Surrogate-model predictions

SiC, +1 state of vacancy-assisted O on Si sites (with V_Si), 4H | ML-predicted r2SCAN | migration barrier 7.08 eV
monoclinic ZrO2, Ag interstitial in the 0 charge state | ML-estimated r2SCAN | activation energy for migration 1.77 eV
zincblende boron arsenide, interstitial vanadium diffusion, neutral | estimated DFT-HSE06 | migration barrier 2.5 eV
HfZrO4 (Pc), complex of I substituting for O and La substituting for Zr, an ordered alloy | ML-predicted HSE06 | binding energy with the Fermi level at the conduction band's bottom 0.46 eV
wurtzite GaN, complex of a C_N substitution and a Sb_Ga substitution | surrogate HSE06 | binding energy (positive if they attract) (between neutral defects) 3.96 eV
m-HfO2, interstitial Cr and one Cu atom in place of a host Hf atom on neighbouring sites | ML-HSE06 (remark: shallow levels aren't counted) | transition level for 0/-1 relative to the VBM 3.15 eV
cubic BN, Zr_B substitutional defect paired with substitutional Sn on the B site at nearest-neighbour distance | estimated HSE06 | binding energy (attraction positive) for Sn_B(-1) + Zr_B(-1) → Sn_B–Zr_B(-2) 1.29 eV
SiGe, ordered as zinc blende (the real alloy is random), In in place of one Ge atom beside Be in place of one Si atom | surrogate HSE06 | binding energy (positive if they attract) (Fermi level at mid-gap) -0.85 eV
bixbyite Sc2O3, interstitial F with charge +1 | ML-predicted HSE06 | activation energy for migration 2.76 eV
silicon, Zn-on-Si substitution and one Be atom in an interstitial position on neighbouring sites | ML-estimated HSE06 | pair binding energy (Zn_Si(-1) + Be_i(+2) → Zn_Si–Be_i(+1)) 1.68 eV
La2O3, interstitial S atom carrying total charge 0, hexagonal | surrogate r2SCAN | migration enthalpy 0.89 eV
beta-Ga2O3 (C2/m), nearest-neighbour pair of one Cu atom in place of a host Ga atom and Li substituting for Ga | ML-estimated HSE06 | fixed-charge binding energy (q = -4) -1.4 eV